Estimates from a network trained on simulations:

When the (1 0 1) surface plane of O2PuS4 (space group #122) is calculated with ML-r2SCAN, the surface energy is 0.2 J/m^2.
We ran ML-r2SCAN+rVV10 on the (1 1 1) surface plane of Na3SiTe3 (space group #15) and found that its surface energy is 0.3 J/m^2.
We ran ML-r2SCAN on the (3 1 -1) surface plane of NaAgSiF6 (space group #12) and found that its surface energy is 0.3 J/m^2.
We ran ML-r2SCAN on the (1 1 0) surface plane of VW4Cr3 (space group #123) and found that its surface energy is 3.4 J/m^2.
We ran ML-r2SCAN on the (331) surface of Cr31In (space group Fm-3m) and found that its surface energy is 2.4 J/m^2.
When the (0 1 0) surface plane of Cs12Ge4Se3O2F14 (space group #63) is calculated with ML-r2SCAN+rVV10, the surface energy is 0.2 J/m^2.
When the (1 3 1) surface plane of Cr3CN (space group #12) is calculated with ML-r2SCAN, the surface energy is 1.7 J/m^2.
When the (21-31) surface plane of Co5Ir (space group #189) is calculated with ML-r2SCAN, the surface energy is 2.5 J/m^2.
We ran ML-r2SCAN on the (110) surface of Pd4Pt4Bi (space group I4/mmm) and found that its surface energy is 1.5 J/m^2.
We ran ML-r2SCAN on the (1 1 0) surface plane of Pb4Os6O19 (space group #197) and found that its surface energy is 1.0 J/m^2.
When the (20-21) surface of ScPt4Zn6 (space group P-6m2) is calculated with ML-r2SCAN, the surface energy is 1.3 J/m^2.
We ran ML-r2SCAN+rVV10 on the (1 1 0) surface plane of Ba2MnNbS6 (space group #225) and found that its surface energy is 0.6 J/m^2.
When the (010) surface of Ba6Hf3Re3As5N10 (space group Imma) is calculated with ML-r2SCAN, the surface energy is 0.7 J/m^2.
We ran ML-r2SCAN on the (1 0 0) surface plane of ScIr5Si (space group #123) and found that its surface energy is 2.5 J/m^2.
When the (0 0 1) surface plane of NbRuAl6 (space group #123) is calculated with ML-r2SCAN, the surface energy is 1.7 J/m^2.
When the (10-11) surface plane of InHf2Zr2Sr3 (space group #194) is calculated with ML-r2SCAN, the surface energy is 0.8 J/m^2.
We ran ML-r2SCAN+rVV10 on the (1 0 1) surface plane of Cs8(SH)4(SeH)3Cl (space group #6) and found that its surface energy is 0.2 J/m^2.
We ran ML-r2SCAN on the (1 1 5) surface plane of Al9Fe4Ni2Pd9 (space group #123) and found that its surface energy is 1.6 J/m^2.
When the (0 1 0) surface plane of ScZrIn2 (space group #47) is calculated with ML-r2SCAN, the surface energy is 1.2 J/m^2.
We ran ML-r2SCAN on the (100) surface of ScYGa2O6 (space group Pmc21) and found that its surface energy is 1.5 J/m^2.
We ran ML-r2SCAN+rVV10 on the (0 0 1) surface plane of Co3VSe2S2 (space group #35) and found that its surface energy is 0.4 J/m^2.
We ran ML-r2SCAN on the (1 0 0) surface plane of CoRhIn4 (space group #123) and found that its surface energy is 1.0 J/m^2.
When the (1 0 0) surface plane of HfSn2O6 (space group #47) is calculated with ML-r2SCAN, the surface energy is 1.4 J/m^2.
We ran ML-r2SCAN on the (1 1 1) surface plane of Ra2MnCd2As2O2 (space group #99) and found that its surface energy is 0.6 J/m^2.